Surrogate-model predictions

formula; functional; remark; work of separation [J/m²]
anti-PbCl2-type cesium sulfide (100) covered by tetragonal Ta2Se (001); ML-estimated r²SCAN+rVV10; this method failed a lab check: work of separation; 0.3
hexagonal SrAs (10-10) covered by cubic Ir3Ge7 (110); ML-estimated r²SCAN+rVV10; this method failed a lab check: work of separation; 1.7
P63/mmc Hf(0001) on R-3m CaCN2(11-20); ML-estimated r²SCAN+rVV10; this method failed a lab check: work of separation; 1.6
cubic ScPtSb (110) covered by orthorhombic zirconium digermanide (010); ML-estimated r²SCAN+rVV10; this method failed a lab check: work of separation; 2
fcc cobalt (111) covered by trigonal platinum diselenide (0001); ML-estimated r²SCAN+rVV10; -; 1.7
trigonal Ti6O (10-10) covered by α-Ti3SiC2 (0001); ML-estimated r²SCAN+rVV10; -; 4.6
I41/a BaMoO4(112) on I-4 Cu2ZnSnS4(001); ML-estimated r²SCAN+rVV10; -; 0.7
oP10-CrB4 (001) covered by CrB-type nickel monoboride (110); ML-estimated r²SCAN+rVV10; -; 3.7
R-3m Ti8C5(01-15) on Immm K2PtS2(011); ML-estimated r²SCAN+rVV10; this method failed a lab check: work of separation; 1.1
strontium oxide (001)–aluminum (111) interface; ML-estimated r²SCAN+rVV10; this method failed a lab check: a work of adhesion's change between two substrates; 1
tetragonal InGaP2 (112) [zincblende (110)] covered by tetragonal zinc tin phosphide (110); ML-estimated r²SCAN+rVV10; -; 1.9
B2 VTc (110) covered by cubic MgPd (111); ML-estimated r²SCAN+rVV10; -; 3.5